Compound, Theory, Remark, CBM of the second layer relative to the first layer [eV]
"In₀.₃₇₅Ga₀.₆₂₅P₀.₁₂₅Sb₀.₈₇₅/MgSe₁₋ₓTeₓ (x = 0.5625), (001) orientation, at the in-plane lattice constant of InP", ML-HSE06 + SOC, this method failed a lab check, 0.54